Estimates, from a fitted model

# ML-estimated fundamental band gap [electron-volts]; ML-estimated formation enthalpy [eV/atom]
Al0.1Cd0.9Sb0.04Te0.96, 1.51 -0.50
NaTi2BO6, 3.54 -2.98
Li2Bi3BO7, 3.17 -1.79
Bi3InGe2Se8, 0.73 -0.39
In(AgTe)3, 0.76 -0.24
Ba2NaAg3S5, 1.31 -1.15
Na2NbAgS4, 2.64 -1.00
K2Co0.8Cu0.2Br4 (Pnma), 2.60 -1.45